Approximate values: calculated results with some random noise added.

The approximate HSE result for the E_bind (isolated defects minus complex) for (V_Ga-H_i)^{••} formed from V_Ga^{•} + H_i^{•} of V_Ga-H_i in beta-Ga2O3 (C2/m) (remark: v_Ga–H_i(+2) can rearrange into a lower defect; the host may rearrange around v_Ga–H_i(+2); v_Ga–H_i can rearrange into a lower defect; v_Ga(+1) can rearrange into a lower defect; the host may rearrange around v_Ga(+1); v_Ga can rearrange into a lower defect) is about 1.1 eV.
If you need the interfacial segregation energy relative to bulk In0.25Ga0.75N for the copper interstitial at the interface between In0.25Ga0.75N and the GaN(0001) substrate (2.85 x 10^14 cm^-2), approximate HSE gives about 0.1 eV.
Entry for Hf_Ge-N_O in alpha-quartz GeO2: approximate HSE E_bind (isolated defects minus complex) for neutral defects = -0.86 eV.
Using approximate r²SCAN, we find that the interfacial segregation energy relative to bulk Si0.5Ge0.5 for Si0.5Ge0.5 on (111) Si with Sb substitution for either Ge or Si at the interface (1.95 x 10^14 cm^-2) (remark: the alloy is an ordered stand-in) is -0.07 eV.
For La_Al-Zr_Al in alpha-Al2O3 (R-3c), we find the approximate HSE E_bind (isolated defects minus complex) for neutral defects to be about 0.8 eV.
For Mg_In-Si_In in c-In2O3, approximate HSE gives the E_bind (isolated defects minus complex) for neutral defects as 2.61 eV.
System: GeI2/MoS2 bilayer (remark: this method failed a lab check: barrier for holes); functional: approximate r²SCAN+rVV10 with HSE06 band edges; VBM of MoS2 relative to GeI2: -0.05 eV.
What does approximate r²SCAN+rVV10 with HSE06 band edges give for the VBM of MgB9N relative to MgO2H2 of rhombohedral MgB9N (0001) on top of trigonal MgO2H2 (0001)? about 2.93 eV.
Approximate r²SCAN+rVV10 with HSE06 band edges CBM of SnS relative to BiOBr for SnS/BiOBr bilayer: about 1.93 eV.
Applied to Al_Hf-Ga_Hf in ordered Hf0.5Zr0.5O2 (Pc, ordered alloy phase) (remark: the host may rearrange around Al_Hf–Ga_Hf(0)), approximate HSE gives the E_bind (isolated defects minus complex) for neutral defects as about 1.54 eV.
For Y_Ti-V_O in anatase TiO2 (remark: Y_Ti–v_O(+1) is lower with its parts further apart), the E_bind (isolated defects minus complex) for neutral defects at the approximate HSE level of theory is 3.20 eV.
[approximate r²SCAN+rVV10] The unrelaxed interfacial cleavage energy for monolayer GeS on a Ru (0001) electrode (remark: the sheet didn't stay whole) is about 1.7 J/m².
Within approximate r²SCAN, the E(1+/2-) - E_VBM for W on Hf's site next to a vacancy of Hf in monoclinic HfO2 (P21/c) (remark: the host may rearrange around W_Hf–v_Hf(+1); W_Hf–v_Hf can rearrange into a lower defect) comes to 0.85 eV.
For reference, the approximate r²SCAN E_bind (isolated defects minus complex) for (F_O-N_O)^{×} formed from F_O^{•} + N_O′ for F_O-N_O in rhombohedral LaAlO3 (R-3c) is 0.30 eV.
System: a-HfO2 with a Pt3Lu metal gate (remark: a learned potential made the glass); functional: approximate r²SCAN; work of separation with slabs frozen at the interface geometry: about 1.88 J/m².
The work of separation with slabs frozen at the interface geometry obtained with approximate r²SCAN for crystalline Ir on amorphous Al2O3 with 2 O/nm² between them (remark: a learned potential made the glass) is 1.3 J/m².
In this work, the segregation energy with respect to a bulk site for substitutional P on Si site 1 (1 Ge and 3 Si neighbors) in layer 3 of the a-Ti0.33(Si,Ge)0.67/Si0.5Ge0.5 interface (sample 3) at the approximate HSE06 (Ansatz, unrelaxed) level is -0.77 eV.
